Values estimated by a neural network for materials that may not exist (not simulated directly).

At the ML-r²SCAN level, non-crystalline Ta16.9In16.3O66.8 (remark: a learned potential made the glass) shows a low-frequency dielectric constant of 17.8. At the ML-r²SCAN level, non-crystalline Al–Sc–O–N (36.1 at.% Al, 4.5 at.% Sc, 56.4 at.% O and 3 at.% N) (remark: a learned potential made the glass) shows a low-frequency dielectric constant of 9.7. According to ML-r²SCAN, amorphous Al62Ba38 oxynitride with 75% N (remark: a learned potential made the glass) has a low-frequency dielectric constant of 13.6. At the ML-r²SCAN level, non-crystalline Si12.4Y11.1P10.1O66.5 (remark: a learned potential made the glass) shows a low-frequency dielectric constant of 7.7. According to ML-r²SCAN, non-crystalline Hf–Mg–O–N (33.8 at.% Hf, 7.4 at.% Mg, 26.5 at.% O and 32.3 at.% N) (remark: a learned potential made the glass) has a low-frequency dielectric constant of 23.4. At the ML-r²SCAN level, non-crystalline SbSeS (atomic ratio Sb:Se:S = 10:71:19) (remark: a learned potential made the glass) shows a low-frequency dielectric constant of 10.0. According to ML-r²SCAN, non-crystalline Ta16.8Zr13.7O69.5 (remark: a learned potential made the glass) has a low-frequency dielectric constant of 20.9. At the ML-r²SCAN level, non-crystalline SiSeS (atomic ratio Si:Se:S = 27:45:28) (remark: a learned potential made the glass) shows a low-frequency dielectric constant of 5.28. At the ML-r²SCAN level, non-crystalline In16.6Al10.7Si6.6W3O63.1 (remark: a learned potential made the glass) shows a low-frequency dielectric constant of 11.2. At the ML-r²SCAN level, amorphous Si79Al21 oxynitride with 82% N (remark: a learned potential made the glass) shows a low-frequency dielectric constant of 8.5. According to ML-r²SCAN, non-crystalline Bi–Ti–O–N (39.8 at.% Bi, 7 at.% Ti, 12.2 at.% O and 41 at.% N) (remark: a learned potential made the glass) has a low-frequency dielectric constant of 28.8. According to ML-r²SCAN, non-crystalline GeAsSbTe (atomic ratio Ge:As:Sb:Te = 44:21:5:30) (remark: a learned potential made the glass) has a low-frequency dielectric constant of 27.5. According to ML-r²SCAN, non-crystalline Si–Mg–O–N (35.5 at.% Si, 7.3 at.% Mg, 15.5 at.% O and 41.8 at.% N) (remark: a learned potential made the glass) has a low-frequency dielectric constant of 8.5. According to ML-r²SCAN, amorphous Hf80La20 oxynitride with 57% N (remark: a learned potential made the glass) has a low-frequency dielectric constant of 25.4. At the ML-r²SCAN level, non-crystalline In27.1Ge6.2La5.4O61.2 (remark: a learned potential made the glass) shows a low-frequency dielectric constant of 16.3. According to ML-r²SCAN, non-crystalline Zn29.2Mg10Y8.6O52.2 (remark: a learned potential made the glass) has a low-frequency dielectric constant of 13.2.